{"formula": "Hf2Cu/diamond(111) stack", "xc": "ML-DFT-r2SCAN", "interfacial energy γ [J/m^2]": 2.24}
{"formula": "Y/c-BN(110) stack", "xc": "ML-DFT-r2SCAN", "interfacial energy γ [J/m^2]": 1.04}
{"formula": "Nb on ZnS(001)", "xc": "ML-DFT-r2SCAN", "interfacial energy γ [J/m^2]": -0.11}
{"formula": "Au2Pb on 4H-SiC(000-1)", "xc": "ML-DFT-r2SCAN", "interfacial energy γ [J/m^2]": 1.33}
{"formula": "Yb3Si5 on BAs(001)", "xc": "ML-DFT-r2SCAN", "interfacial energy γ [J/m^2]": 0.31}
{"formula": "NiB/AlAs(001) stack", "xc": "ML-DFT-r2SCAN", "interfacial energy γ [J/m^2]": 1.02}
{"formula": "Y2C/AlN(000-1) stack", "xc": "ML-DFT-r2SCAN", "interfacial energy γ [J/m^2]": 0.88}
{"formula": "ZrRu2/ZnTe(001) stack", "xc": "ML-DFT-r2SCAN", "interfacial energy γ [J/m^2]": 0.60}